Estimates, from a fitted model

For each compound: ML-estimated highest optical phonon frequency [cm-1]; ML-estimated heat of formation [eV/atom]; ML-estimated thermal conductivity k [W/(m K)]; ML-estimated Debye temperature [K]; ML-estimated coefficient of linear thermal expansion [10⁻⁶/K]
PtZnLa$_2$O$_5$ | 650, -2.62, 2.43, 352, 10.7
PrK$_3$O$_8$ | 840, -1.59, 1.13, 289, 33.1
SBr$_2$O (P2$_1$/c) | 990, -0.46, 1.09, 122, 37.1
Sn$_2$La$_2$S$_7$ | 350, -1.45, 1.02, 287, 12.7
LiBr$_{0.41}$Cl$_{0.59}$ | 230, -2.00, 1.61, 324, 45.2
WK$_2$Cl$_6$ | 350, -1.63, 1.23, 165, 30.9
MoCrAsP$_2$O$_{12}$ | 1200, -2.10, 3.37, 450, 8.4
SnZr$_2$P$_2$Se$_7$S$_3$ | 520, -0.78, 1.15, 204, 12.1